Estimates from a network trained on simulations for known or invented materials.

According to ML-HSE06, Sc on Ca's site in CaPt(BO3)2 in R-3 (remark: further charges may be stable) has a (0/-1) CTL above the VBM of 3.35 eV.

According to ML-r²SCAN+rVV10, Ba2O21Ta6Te2 in C2/m, no. 12 has a compression modulus of 112 GPa.

According to ML-r2SCAN, the (130) surface of AgAu2Sn2 in Immm has a workfunction of 4.41 eV.

According to ML-r²SCAN+rVV10, amorphous 60.3Al2O3–27.6ZrO2–12.1Lu2O3 (mol%) (remark: a learned potential made the glass) has a Young's modulus of elasticity of 142 GPa.

At the ML-HSE06 level, BiCa4RbSb2 in P4/mmm, no. 123 shows an estimated bandgap energy of 1.56 eV.

According to ML-r2SCAN, the (100) surface of GaReO5 in Pnma (from the bulk band edges) has an ionization potential (IP) of 8.71 eV.

At the ML-r2SCAN level, Ca3Sn3Bi4 in R-3m shows an estimated bandgap energy of 0.00 eV.

At the ML-r2SCAN level, CaPt6B4 in P-3m1 shows an estimated bandgap energy of 0.00 eV.

At the ML-HSE06 level, FNbO3Sn in Pna21, no. 33 shows an estimated bandgap energy of 3.27 eV.

According to ML-r2SCAN, amorphous Ba77P23 alloy (remark: a learned potential made the glass; the modulus is about 15% above a fully relaxed glass's) has a Young's modulus of elasticity of 18.8 GPa.

According to ML-r²SCAN with HSE06 band edges, Cl on O's site in Mg2Ti3O8 in P63mc (in the growth that favours it most) (remark: further charges may be stable) has a formation energy (E_F = E_g/2) of -0.59 eV.

According to ML-r²SCAN with HSE06 band edges, interstitial Mo in Pu3Zr3Mo2N12 in P-1 (remark: further charges may be stable) has a (+1/0) CTL above the VBM of 1.51 eV.